amorphous Se46Ge39Ti15 oxide / ML-r2SCAN (remark: a learned potential made the glass) / low-frequency dielectric constant: 9.0
amorphous 54ZrO2·46TiO2 / ML-r2SCAN (remark: a learned potential made the glass) / low-frequency dielectric constant: 26.4
amorphous 56.8SnO2·16La2O3·19.8ZnO·7.4Al2O3 / ML-r2SCAN (remark: a learned potential made the glass) / low-frequency dielectric constant: 16.5
amorphous 24.2In2O3·44.7ZnO·24.8SnO2·6.2ZrO2 / ML-r2SCAN (remark: a learned potential made the glass) / low-frequency dielectric constant: 15.7
a-Zn9Te91 / ML-r2SCAN (remark: a learned potential made the glass) / low-frequency dielectric constant: 36.1
a-Si0.79Sn0.21O0.724N0.85 / ML-r2SCAN (remark: a learned potential made the glass) / low-frequency dielectric constant: 9.4
amorphous 29.9Al2O3·55.8HfO2·14.3SiO2 / ML-r2SCAN (remark: a learned potential made the glass) / low-frequency dielectric constant: 12.2
amorphous 79.5SiO2·16.3B2O3·4.2Bi2O3 / ML-r2SCAN (remark: a learned potential made the glass) / low-frequency dielectric constant: 4.32
amorphous 50.4In2O3·49.6SiO2 / ML-r2SCAN (remark: a learned potential made the glass) / low-frequency dielectric constant: 11.7
amorphous 80MgO·8.1Nb2O5·11.9SiO2 / ML-r2SCAN (remark: a learned potential made the glass) / low-frequency dielectric constant: 12.0
a-Si0.65Bi0.35O0.562N0.842 / ML-r2SCAN (remark: a learned potential made the glass) / low-frequency dielectric constant: 13.5
amorphous Si56Sr44 oxide / ML-r2SCAN (remark: a learned potential made the glass) / low-frequency dielectric constant: 8.5
a-In26Ge28P2Se44 / ML-r2SCAN (remark: a learned potential made the glass) / low-frequency dielectric constant: 24.9
a-Hf70H30 (mass density 1.923 g cm⁻³) / ML-r2SCAN (remark: a learned potential made the glass) / low-frequency dielectric constant: 15.8
a-Hf27P62H11 (mass density 2.273 g cm⁻³) / ML-r2SCAN (remark: a learned potential made the glass) / low-frequency dielectric constant: 18.0
amorphous Zn46Ga28In26 oxide / ML-r2SCAN (remark: a learned potential made the glass) / low-frequency dielectric constant: 13.4
amorphous 27Al2O3·35.1ZrO2·29.7TiO2·8.1La2O3 / ML-r2SCAN (remark: a learned potential made the glass) / low-frequency dielectric constant: 18.3
amorphous H35C21B32N12 at 2.820 g/cm³ / ML-r2SCAN (remark: a learned potential made the glass) / low-frequency dielectric constant: 8.8
amorphous 94.2Nb2O5·5.8HfO2 / ML-r2SCAN (remark: a learned potential made the glass) / low-frequency dielectric constant: 24.3
amorphous 60ZrO2·28.9BaO·11.1Ga2O3 / ML-r2SCAN (remark: a learned potential made the glass) / low-frequency dielectric constant: 17.4
amorphous 74.2SnO2·19.5Al2O3·6.3In2O3 / ML-r2SCAN (remark: a learned potential made the glass) / low-frequency dielectric constant: 13.2
amorphous 51.1CaO·37.8SiO2·11.1La2O3 / ML-r2SCAN (remark: a learned potential made the glass) / low-frequency dielectric constant: 12.9
amorphous 50.4Nb2O5·49.6SnO2 / ML-r2SCAN (remark: a learned potential made the glass) / low-frequency dielectric constant: 18.9
amorphous 57SiO2·43SnO2 / ML-r2SCAN (remark: a learned potential made the glass) / low-frequency dielectric constant: 7.24
amorphous 86.4TiO2·13.6B2O3 / ML-r2SCAN (remark: a learned potential made the glass) / low-frequency dielectric constant: 21.9
a-Ca27Te73 / ML-r2SCAN (remark: a learned potential made the glass) / low-frequency dielectric constant: 24.0
amorphous 84Ga2O3·16Al2O3 / ML-r2SCAN (remark: a learned potential made the glass) / low-frequency dielectric constant: 10.8
amorphous 62.1ZrO2·31Al2O3·6.9Ta2O5 / ML-r2SCAN (remark: a learned potential made the glass) / low-frequency dielectric constant: 16.5
amorphous Hf55Sn28Al13W4 oxide / ML-r2SCAN (remark: a learned potential made the glass) / low-frequency dielectric constant: 16.1
amorphous As7Sb3S81Se9 / ML-r2SCAN (remark: a learned potential made the glass) / low-frequency dielectric constant: 5.99
amorphous 77.3HfO2·15.3La2O3·7.4Al2O3 / ML-r2SCAN (remark: a learned potential made the glass) / low-frequency dielectric constant: 19.6
amorphous 71.4HfO2·9.9La2O3·11ZrO2·7.7SiO2 / ML-r2SCAN (remark: a learned potential made the glass) / low-frequency dielectric constant: 19.5